Surrogate-model predictions

{"formula": "silicon", "case": "single Lu atom replacing Si directly beside the H interstitial", "xc": "surrogate HSE06", "neutral-state association energy [eV]": 1.79}
{"formula": "wurtzite GaN", "case": "single N interstitial with substitutional Cl on the N site as its nearest neighbour", "xc": "estimated HSE06", "binding energy (positive if they attract) (between neutral defects) [eV]": 1.92}
{"formula": "monoclinic HfO2", "sg": "P21/c", "case": "In_Hf-Li_Hf pair", "xc": "ML-predicted HSE06", "binding energy (positive if they attract) (between neutral defects) [eV]": 1.01}
{"formula": "α-quartz SiO2", "case": "complex of substitutional Al on the Si site and Ba at a site normally held by Si at nearest-neighbour separation", "xc": "ML-estimated HSE06", "binding energy for Al_Si(-1) + Ba_Si(0) → Al_Si–Ba_Si(-1) [eV]": 1.11}
{"formula": "germanium", "case": "one Br atom in place of a host Ge atom immediately neighbouring a single N interstitial", "xc": "surrogate HSE06", "binding energy (positive if they attract) (Br_Ge(+1) + N_i(0) → Br_Ge–N_i(+1)) [eV]": 1.33}
{"formula": "HfZrO4", "sg": "Pc", "case": "F on O's site next to Ti on Zr's site, an ordered alloy", "xc": "ML-predicted HSE06", "Fermi-level-dependent binding energy at the conduction band's bottom [eV]": 0.12}
{"formula": "4H-SiC", "case": "In_C-Ti_Si pair", "xc": "surrogate HSE06", "binding energy with the Fermi level at mid-gap [eV]": 0.7}